## PuBr3-type DyCl3(010)/cubic InP(110) stack
ML-r2SCAN+rVV10 results
remark: this method failed a lab check
work of separation: 0.2 J/m²

## YTe on O-terminated diamond(001)
ML-r2SCAN with HSE06 band edges results
remark: this method failed a lab check
electron barrier: 3.5 eV